Estimates from a network trained on simulations for materials that may not exist (not first-principles results):

Calculations on La3ThBi3 (space group R3c) with ML-r2SCAN yield a bare plasma frequency ω_pl of 1.80 eV.